Estimated by a model fitted to DFT

[surrogate r²SCAN+rVV10] Nb3Si(100) [P42/n] on a TaON(100) [P21/c] substrate (remark: this method failed a lab check: work of separation): separation work = 2.55 J/m²
[surrogate r²SCAN+rVV10] FeAl3Si2(110) [Pbcn] on a CaBr2(110) [Pnnm] substrate (remark: this method failed a lab check: work of separation): separation work = 0.45 J/m²
[surrogate r²SCAN+rVV10] Fm-3m Al(100) on P63/mmc Ti(10-11): separation work = 3.97 J/m²
[surrogate r²SCAN+rVV10] Mo3Te4(01-12) [R-3] on a Pt2Ge(10-11) [P-62m] substrate: separation work = 1.22 J/m²
[surrogate r²SCAN+rVV10] CuAu(101) [P4/mmm] on a MoP(10-10) [P-6m2] substrate: separation work = 2.35 J/m²
[surrogate r²SCAN+rVV10] NbB2(10-11) [P6/mmm] on a TiH2(101) [I4/mmm] substrate: separation work = 2.53 J/m²
[surrogate r²SCAN+rVV10] Os(0001) [P63/mmc] on an AuSn(10-11) [P63/mmc] substrate: separation work = 3.01 J/m²
[surrogate r²SCAN+rVV10] Pnma YScO3(100) on Pnma LaFeO3(100): separation work = 3.06 J/m²
[surrogate r²SCAN+rVV10] NaInS2(10-14) [R-3m] on a LaCrO3(001) [Pnma] substrate: separation work = 0.78 J/m²
[surrogate r²SCAN+rVV10] Co(0001) [P63/mmc] on a ZrIr3(111) [Pm-3m] substrate: separation work = 4.47 J/m²
[surrogate r²SCAN+rVV10] TlAgTe(001) [Pnma] on a CaMg2Sb2(10-11) [P-3m1] substrate: separation work = 0.7 J/m²
[surrogate r²SCAN+rVV10] Li3As(0001) [P63/mmc] on a ZnS(10-10) [P63mc] [4H polytype] substrate: separation work = 0.71 J/m²